Q: What does ML-DD-RSH-CAM give for a Se-on-P antisite defect in P₂Se₃ (diphosphorus triselenide) (P2₁/c) (remark: further charges may be stable)?
A: The transition level above valence band (+1/0) is 1.20 eV.

Task: estimate the ML-HSE06 with spin–orbit coupling result for an In₀.₅Ga₀.₅As₀.₃₁₂₅P₀.₆₈₇₅/Al₀.₄₃₇₅Ga₀.₅₆₂₅As₀.₉₃₇₅Sb₀.₀₆₂₅ heterostructure, (001) orientation, at the in-plane lattice constant of GaAs (remark: this method failed a lab check).
Answer: electron barrier from the first layer into the second 0.35 eV

Q: What does ML-r2SCAN give for the AlGaSb₂(110)/Pd₃Sn interface?
A: The interface energy is 0.06 J/m².

Task: estimate the ML-r2SCAN+rVV10 result for a-Hf–Zr–O–N (25.1 at.% Hf, 12.3 at.% Zr, 38.2 at.% O and 24.4 at.% N) (remark: a learned potential made the glass).
Answer: Young's modulus 159 GPa

Task: estimate the ML-HSE06 with spin–orbit coupling result for In0.3125Ga0.6875Sb/In0.4375Al0.5625As0.6875Sb0.3125 on InP0.9375Sb0.0625(110) (remark: this method failed a lab check).
Answer: electron barrier from the first layer into the second 0.11 eV

Q: What does ML-r2SCAN give for Hf2Mg3Sc2Au2 (R-3m)?
A: The shear modulus is 35.5 GPa.

Task: estimate the ML-r2SCAN+rVV10 with HSE06 band edges result for Ag(111) in contact with Al₂SiO₅(101).
Answer: electron barrier 2.77 eV

Task: estimate the ML-r2SCAN result for the Sb–Ho antisite pair in Ho₃SbO₇ (Cmcm) (charge: 0).
Answer: energy to exchange two nearby atoms 2.32 eV

Q: What does an ML model of a learned potential give for amorphous Si60Ta24Mg16 oxynitride with 27% N?
A: The density is 4.09 g/cm³.

Task: estimate the ML-r2SCAN+U result for the neutral Au vacancy in In₇AuY₈O₂₄ (P1̄) (Au-rich chemical potentials).
Answer: formation energy 3.68 eV

Q: What does ML-r2SCAN give for amorphous Si64Ca11Co16Au9 (remark: a learned potential made the glass)?
A: The formation energy is -0.09 eV/atom.

Q: What does ML-r2SCAN give for Ba2Pd (P-3m1)?
A: The formation energy is -0.42 eV per atom.

Q: What does ML-r2SCAN give for Be3CdO4 (R-3m)?
A: The electronic permittivity is 3.59.

Q: What does ML-r2SCAN give for amorphous SiO2/HfO2 with an oxide layer of 75% La and 25% W (remark: a learned potential made the glass; this method failed a lab check; the HfO2 is largely crystalline)?
A: The threshold shift is -0.503 V.

Q: What does ML-r2SCAN give for Y18Cu4PbN12O15 (Cmmm)?
A: The formation energy is -2.44 eV per atom.

Q: What does ML-r2SCAN give for a (1 1 2)-oriented Tc₄O surface (C2/m)?
A: The work function is 4.72 eV.